# ML estimates for possibly hypothetical materials

ML-r2SCAN+U gives AlNb4V3O16 (Pmm2) (at 300 K) a κ_lat without phonon-isotope scattering of 7.1 W/(m·K).
ML-DFT-r2SCAN gives CaNa2V4O12 (P4/nbm) (at 300 K) a κ_lat without phonon-isotope scattering of 1.90 W/(m·K).
ML-r2SCAN+rVV10 predicts that Sn2C3Se3S6 (P-1) has a directionally averaged lattice thermal conductivity κl at 300 K for a monoisotopic composition (Peierls–Boltzmann equation, r2SCAN) of 0.95 W/(m·K).
ML-r2SCAN+rVV10 predicts that Sr3InGaP4 (C2/m) has a directionally averaged lattice thermal conductivity κl at 300 K for a monoisotopic composition (Peierls–Boltzmann equation, r2SCAN) of 2.08 W/(m·K).
ML-r2SCAN+U predicts that Ca2Mn(PdSe4)2·2H2O (P-1) (at 300 K) has a κ_lat without phonon-isotope scattering of 1.30 W/(m·K).
ML-r2SCAN+rVV10 gives SrCa2O3 (P-3m1) (at 300 K) a κ_lat without phonon-isotope scattering of 10.4 W/(m·K).
ML-DFT-r2SCAN gives CZGeSe (Cu2ZnGeSe4) (I-4) (temperature: 300) a directionally averaged lattice thermal conductivity κl at 300 K for a monoisotopic composition (Peierls–Boltzmann equation, r2SCAN) of 6.6 W/(m·K).
ML-r2SCAN+rVV10 predicts that Rb3RhO3 (Cmce) (at 300 K) has a κ_lat without phonon-isotope scattering of 1.22 W/(m·K).
ML-r2SCAN+rVV10 gives RbScSe4 (P4/nbm) a directionally averaged lattice thermal conductivity κl at 300 K for a monoisotopic composition (Peierls–Boltzmann equation, r2SCAN) of 1.72 W/(m·K).
ML-DFT-r2SCAN predicts that BeZn5GaBO9 (P1) has a directionally averaged lattice thermal conductivity κl at 300 K for a monoisotopic composition (Peierls–Boltzmann equation, r2SCAN) of 13.4 W/(m·K).
ML-DFT-r2SCAN gives Al4SiC2 (Fd-3m) (temperature: 300) a directionally averaged lattice thermal conductivity κl at 300 K for a monoisotopic composition (Peierls–Boltzmann equation, r2SCAN) of 19.0 W/(m·K).
ML-r2SCAN+U gives MnB2S4O16 (P21/c) (at 300 K) a κ_lat without phonon-isotope scattering of 1.35 W/(m·K).
ML-r2SCAN+rVV10 gives K2Li2USe4 (C2/m) (at 300 K) a κ_lat without phonon-isotope scattering of 2.07 W/(m·K).
ML-DFT-r2SCAN gives Ca2MgWO6 (P21/c) (at 300 K) a κ_lat without phonon-isotope scattering of 5.2 W/(m·K).
ML-DFT-r2SCAN predicts that Na4Sc5InTe3S8 (Pm) (at 300 K) has a κ_lat without phonon-isotope scattering of 1.54 W/(m·K).
ML-DFT-r2SCAN gives YCaBS4 (Imma) (at 300 K) a κ_lat without phonon-isotope scattering of 3.5 W/(m·K).